Estimated by a model fitted to DFT

compound, functional, work per unit area to separate the interface into two free surfaces [J m-2]
P63/mmc Os(0001) on P63/mcm Zr5Ge3(10-10), ML-predicted r2SCAN+rVV10, 4.71